| compound | symmetry | method | enthalpy of formation [eV atom⁻¹] |
|---|---|---|---|
| Ba3CaS4 | Pm-3n | ML-r²SCAN+rVV10 | -2.33 |
| PdPt3Al4 | R3, no. 146 | ML-r2SCAN | -1.07 |